Machine-learning estimates, not calculations

Calculations on a TaB(010)/PbTe(110) stack with surrogate r2SCAN+rVV10 (remark: this method failed a lab check: work of separation) yield a work of separation of 2.29 J/m².